ML-HSE06 gives Sr2Ca3Ti20O45 (P-1, No. 2) a predicted direct band gap of 4.31 eV. ML-HSE06 predicts that platinous sulfide (P4/nmm, No. 129) has a predicted direct band gap of 1.68 eV. ML-HSE06 gives SrCaTe2 (P63/mmc) a predicted direct band gap of 3.09 eV. ML-HSE06 predicts that Ag2MnAs2S6 (C2/c, No. 15) has a predicted direct band gap of 2.25 eV.